ML-r²SCAN gives the (11-20) surface of rhombohedral BiInO3 (bismuth indate) in R-3 (from the bulk band edges) a valence band maximum below the vacuum level of 6.17 eV.
ML-HSE gives the monoclinic MnCoBiMoO6(100) surface in P21 (from the bulk band edges) a valence band maximum below the vacuum level of 5.55 eV.
ML-HSE predicts that the hexagonal Nd3CuGeS7(11-20) surface in P63 (from the bulk band edges) (remark: 4f levels left out) has a valence band maximum below the vacuum level of 4.83 eV.
ML-r2SCAN+rVV10 gives the (001) surface of TeO2 in P212121 (from the bulk band edges) a valence band maximum below the vacuum level of 6.40 eV.
ML-HSE gives the (101) surface of orthorhombic SnTe (tin(II) telluride) in Pnma (from the bulk band edges) a valence band maximum below the vacuum level of 4.49 eV.
ML-HSE predicts that the (0001) surface of MgAuO3 in R-3 (from the bulk band edges) has a valence band maximum below the vacuum level of 7.81 eV.
ML-HSE predicts that the (11-1) surface of monoclinic HoVO4 (holmium orthovanadate) in C2/c (from the bulk band edges) (remark: 4f levels left out) has a valence band maximum below the vacuum level of 6.96 eV.
ML-HSE gives the (11-1) surface of Ba(LaF4)2 in C2/m (from the bulk band edges) a valence band maximum below the vacuum level of 9.51 eV.
ML-HSE predicts that the (110) surface of RbSn2Cl5 in I4/mcm (from the bulk band edges) has a valence band maximum below the vacuum level of 6.45 eV.
ML-r²SCAN gives the (10-10) surface of Y3CuSiS7 in P63 (from the bulk band edges) a valence band maximum below the vacuum level of 5.77 eV.
ML-r2SCAN+U gives the rhombohedral MnTi4(VO4)6(0001) surface in R-3 (from the bulk band edges) a valence band maximum below the vacuum level of 7.74 eV.
ML-HSE gives the (010) surface of ThTiO4 in P-1 (from the bulk band edges) a valence band maximum below the vacuum level of 7.96 eV.